Output of a DFT surrogate for possibly hypothetical materials (not simulated directly)

compound	symmetry	theory	result
copper magnesium titanium sulfide Cu2MgTiS4	P-42m	ML-DFT (r2SCAN)	static dielectric constant 8
Zn9Ba4As2O10	I4/mmm	ML-hybrid DFT (HSE06)	ion-clamped dielectric constant 5.2